Estimates for ideal, clean interfaces

Calculations on R-3m HgIn(11-20) on Fd-3m MgCu2(111) with estimated r²SCAN+rVV10 yield a work of separation of 2 J m-2.
Calculations on Y2C(10-14) deposited on ScSi(001) with estimated r²SCAN+rVV10 yield a work of separation of 1.89 J m-2.
With estimated r²SCAN+rVV10, we obtain for P6/mmm ScB2(11-20) on P21212 Pd7Se4(010) a work of separation of 3.94 J m-2.
With estimated r²SCAN+rVV10, we obtain for the tetragonal zirconia-structured ZrO2(001)/Pb(001) interface (remark: this method failed a lab check: a work of adhesion's change between two substrates) a work of separation of 0.46 J m-2.
Calculations on Cr(100) deposited on Rh(111) with estimated r²SCAN+rVV10 yield a work of separation of 4.68 J m-2.
Calculations on Nb5N6(10-10) deposited on Mg(10-10) with estimated r²SCAN+rVV10 yield a work of separation of 2.53 J m-2.
With estimated r²SCAN+rVV10, we obtain for SrPd5(0001) deposited on YAlO3(110) (remark: this method failed a lab check: work of separation) a work of separation of 1.42 J m-2.
With estimated r²SCAN+rVV10, we obtain for VNi3(112) deposited on Cu2GeSe3(010) (remark: this method failed a lab check: work of separation) a work of separation of 2.5 J m-2.